RT ML-estimated melting point of HfN0.9O0.1Cl0.7: 1899 K